Please note that all values here are machine-learned estimates of the indicated method's results, not actual calculations or measurements. Some random noise has been added.

Entry for the vacancy–Ba complex (VBe–BaBe) in bromellite (BeO): estimated hybrid DFT (HSE06) binding energy for neutral defects (energy released on pairing) = 2.4 eV.
The binding energy (positive if they attract) (between neutral defects) for a lanthanum vacancy defect adjacent to ruthenium replacing lanthanum in hexagonal lanthanum oxide, according to estimated hybrid DFT (HSE06), is 0.3 eV.
The work of adhesion (energy per area to part the interface into relaxed surfaces, leaving the impurity where the energy is lower) obtained with estimated DFT (r2SCAN) for Pd(001) deposited over a sheet density of 1.1e15 chlorine atoms per cm² on O-ended PtCoO₂(0001) (remark: not checked against measurements) is 0.02 J/m^2.
Density functional theory with estimated hybrid DFT (HSE06) puts the pair binding energy for neutral defects (positive = bound) for a $\mathrm{S_{i}}$-$\mathrm{As_{F}}$ pair in fluorite calcium fluoride at about 3.8 eV.
If you need the E$_b$ for neutral pair from neutral constituents (positive = bound) for the Cl$_{\mathrm{S}}$-Cu$_{\mathrm{i}}$ associate in 2H-MoS$_2$ (P6$_3$/mmc), estimated hybrid DFT (HSE06) gives 0.5 eV.
For arsenic at the oxygen position complexed with platinum at the yttrium position in C-type yttria, the binding energy for neutral pair from neutral constituents (positive = bound) expected from estimated hybrid DFT (HSE06) is about 2.5 eV.
In estimated hybrid DFT (HSE06), the pairing energy (energy cost of separating the pair) for neutral pair from neutral constituents associated with a nearest-neighbor Hfᵢ–Zrᵢ pair in β-silicon nitride is 1.1 eV.
Entry for the interface between Sr(001) and Zr-ended ZrB₂(0001) containing 12.5 oxygen atoms per square nanometre (remark: this method has passed no lab check, and failed one on pairs that react): estimated r2SCAN+rVV10 relaxed work of separation = about 2.3 J/m^2.
Based on estimated r2SCAN+rVV10, the relaxed work of separation (impurity left on the energetically preferred surface) for the interface between K(110) and TaN-ended tungsten carbide-type TaN(101̄1) containing boron at 1.83 monolayer coverage (remark: this method has passed no lab check, and failed one on pairs that react) is estimated at 1.6 J/m^2.
What does estimated hybrid DFT (HSE06) give for the binding energy (positive if they attract) (between neutral defects) of Re on Si's site next to interstitial Zn in diamond cubic Si (Fd-3m)? 3.6 eV.
For the binding energy (positive if they attract) (between neutral defects) of the C_Ge–S_Ge complex in zinc-blende Si₀.₅Ge₀.₅ (alloy in an ordered configuration), estimated hybrid DFT (HSE06) yields about 0.7 eV.
